Compound	Symmetry	System	Functional	Remark	Result
Ba3Pd2Ge4	C2/m	-	ML-r²SCAN	without LO-TO splitting	highest optical phonon frequency at Γ 219 cm-1
Ca$_{9}$W$_{9}$Se$_{26}$S$_{34}$	P6$_{3}$	Se-site vacancy	ML-DD-RSH-CAM	further charges may be stable	acceptor ionization energy (-/0) 2.22 eV
ThV$_{2}$O$_{7}$	P2$_{1}$/m	-	ML-r²SCAN+U	-	estimated bandgap energy 3.42 eV
GaSi$_{3}$Sb	Cc	(001) surface	ML-r²SCAN+rVV10	-	surface energy per unit area 1.05 J/m²
Ag$_{2}$CaSiTe$_{4}$	I-42m	Te-site vacancy	ML-DD-RSH-CAM	further charges may be stable	(0/+) charge transition level above the VBM 0.51 eV
Na(110)/MoSi$_{2}$(110) stack	-	-	ML-r²SCAN+rVV10	this method failed a lab check	reversible work per unit area to separate the interface into two free surfaces 1.18 J/m²
NiAl(110) on Li3PO4(110) (lithiophosphate structure)	-	-	ML-r²SCAN+rVV10	this method failed a lab check	reversible work per unit area to separate the interface into two free surfaces 0.49 J/m²
LiB$_{7}$O$_{10}$(OH)$_{2}$	C2/c	-	ML-HSE	-	estimated bandgap energy 8.21 eV
Ca$_{2}$Ta$_{18}$In$_{3}$Rh$_{2}$W$_{3}$	Cm	-	ML-r²SCAN	-	estimated bandgap energy 0.00 eV
GaP/Ga$_{0.0625}$Al$_{0.9375}$P heterostructure, strained to GaP (110)	-	-	ML-HSE06 + spin-orbit coupling	this method failed a lab check	valence band offset (GaP relative to Al$_{0.9375}$Ga$_{0.0625}$P) 0.54 eV
ZrScBe4B4	P1	-	ML-r²SCAN, quasi-harmonic to first order	-	α$_{V}$/3 at 300 K (r2SCAN) 7.3 ppm/K
Al$_{3}$Ge$_{2}$Sb$_{3}$	R3m	-	ML-r²SCAN	-	average linear thermal expansion coefficient at 300 K 5.1 ppm/K
a-Ge$_{46}$Sb$_{8}$Se$_{46}$	-	-	ML-r²SCAN with HSE06's shift	a learned potential made the glass; this method failed a lab check	estimated E$_{Tauc}$ 0.70 eV
PtSi(100) contact on MgB$_{7}$(011)	-	-	ML-r²SCAN+rVV10 with HSE06 band edges	this method failed a lab check	electron barrier height 1.32 eV
amorphous Al70Si22La8 oxide	-	-	ML-HSE	a learned potential made the glass	estimated electronic gap counting tail states 5.46 eV
K$_{3}$ReO$_{5}$	P2$_{1}$	(001) surface	ML-r²SCAN	-	surface energy per unit area 0.25 J/m²